Properties predicted by machine learning:

Within ML-r²SCAN, Ni6CdZnO8 (P-1) (at 300 K) is found to have a lattice thermal diffusivity αL of 3.3 mm²/s.

Ag₆SbNbS₈ (P4̄m2, tetragonal) (at 300 K) was studied in ML-r2SCAN+rVV10, where its lattice thermal diffusivity αL equals 0.5 mm²/s.

Within ML-r2SCAN+rVV10, CsBaBi (Pnma, orthorhombic) (at 300 K) is found to have a lattice thermal diffusivity αL of 0.7 mm²/s.

Within ML-r²SCAN, CuFeCr₄Se₄Te₄ (F4̄3m, cubic) (at 300 K) is found to have a lattice thermal diffusivity αL of 3.5 mm²/s.

Within ML-r2SCAN+rVV10, CsYTe2 (R-3m) (at 300 K) is found to have a lattice thermal diffusivity αL of 2.3 mm²/s.

Within ML-r²SCAN, Mg15CoO16 (P4/mmm) (at 300 K) is found to have a lattice thermal diffusivity αL of 10 mm²/s.

Rb₂Zr₃OF₁₂ (R3̄m, rhombohedral) (at 300 K) was studied in ML-r²SCAN, where its lattice thermal diffusivity αL equals 0.6 mm²/s.

Within ML-r²SCAN, CaMg₃(TiO₃)₄ (R32, rhombohedral) (at 300 K) is found to have a lattice thermal diffusivity αL of 1.7 mm²/s.

Mn2PtO6 (P-31m) (at 300 K) was studied in ML-r2SCAN+U+rVV10, where its lattice thermal diffusivity αL equals 21 mm²/s.

Mg₂SnTe₃ (Imm2, orthorhombic) (at 300 K) was studied in ML-r2SCAN+rVV10, where its lattice thermal diffusivity αL equals 2.5 mm²/s.

Mg₂ZnSb₃W₃O₁₈ (P1̄, triclinic) (at 300 K) was studied in ML-r²SCAN, where its lattice thermal diffusivity αL equals 1.1 mm²/s.

Hf₂TiO₆ (P6₃/m, hexagonal) (at 300 K) was studied in ML-r²SCAN, where its lattice thermal diffusivity αL equals 1.8 mm²/s.

Ba₆CdZr(BO₃)₆ (R3̄, rhombohedral) (at 300 K) was studied in ML-r²SCAN, where its lattice thermal diffusivity αL equals 0.8 mm²/s.

Within ML-r2SCAN+rVV10, CsLuMgTe3 (Cmcm) (at 300 K) is found to have a lattice thermal diffusivity αL of 1.1 mm²/s.

ZnAgF₄ (I4/mcm, tetragonal) (at 300 K) was studied in ML-r²SCAN, where its lattice thermal diffusivity αL equals 0.9 mm²/s.

Within ML-r²SCAN, Ca2BN2F (Pnma) (at 300 K) is found to have a lattice thermal diffusivity αL of 2.1 mm²/s.

Pt2HfO6 (P-31m) (at 300 K) was studied in ML-r2SCAN+U+rVV10, where its lattice thermal diffusivity αL equals 11 mm²/s.

C₈H₉CoNO₆ (P1̄, triclinic) (at 300 K) was studied in ML-r²SCAN, where its lattice thermal diffusivity αL equals 1.2 mm²/s.

Within ML-r2SCAN+rVV10, NaTlCdTe₂ (C2/m, monoclinic) (at 300 K) is found to have a lattice thermal diffusivity αL of 0.36 mm²/s.

Within ML-r²SCAN, YNbNi₂Bi₂ (Pmn2₁, orthorhombic) (at 300 K) is found to have a lattice thermal diffusivity αL of 2.9 mm²/s.

Rb₂Y₂US₆ (C2/m, monoclinic) (at 300 K) was studied in ML-r2SCAN+rVV10, where its lattice thermal diffusivity αL equals 1.8 mm²/s.

Li₅IO₆ (C2/m, monoclinic) (at 300 K) was studied in ML-r²SCAN, where its lattice thermal diffusivity αL equals 1.2 mm²/s.

Cd₂P₂O₇ (C2, monoclinic) (at 300 K) was studied in ML-r²SCAN, where its lattice thermal diffusivity αL equals 0.8 mm²/s.

Within ML-r²SCAN, Y₅Lu₃O₁₂ (I2₁2₁2₁, orthorhombic) (at 300 K) is found to have a lattice thermal diffusivity αL of 5 mm²/s.